ML-HSE06 gives VON (P21/c) a reflectance in the transparent region below the gap of 0.275. ML-HSE06 predicts that K3Na2PuO6 (C2/m) has a reflectance in the transparent region below the gap of 0.078. ML-r²SCAN and r²SCAN+rVV10 predicts that PbSnSe2 (R3m) has a reflectance in the transparent region below the gap of 0.344. ML-HSE06 gives Ba3SGe2O9 (C2/m, monoclinic) a reflectance in the transparent region below the gap of 0.090. ML-r²SCAN and r²SCAN+rVV10 gives Mg2CdZnSe4 (I-42m) a reflectance in the transparent region below the gap of 0.152. ML-r²SCAN and r²SCAN+rVV10 predicts that SAsO3F (P21/c, monoclinic) has a reflectance in the transparent region below the gap of 0.0673. ML-r²SCAN+U and HSE06 gives InCu3W2O10 (P-1, triclinic) a reflectance in the transparent region below the gap of 0.167. ML-r²SCAN and r²SCAN+rVV10 gives B4O5Cl2 (P21/c, monoclinic) a reflectance in the transparent region below the gap of 0.0484. ML-HSE06 predicts that barium titanium sulfide (BaTiS3) (R-3m, rhombohedral) has a reflectance in the transparent region below the gap of 0.275. ML-HSE06 gives Lu2LiO4 (C2/m, monoclinic) a reflectance in the transparent region below the gap of 0.091. ML-HSE06 gives phosphorus pentoxide (P2O5) (C2/c, monoclinic) a reflectance in the transparent region below the gap of 0.0654. ML-HSE06 predicts that Ba8Hf3TiSi4O24 (P-1, triclinic) has a reflectance in the transparent region below the gap of 0.094.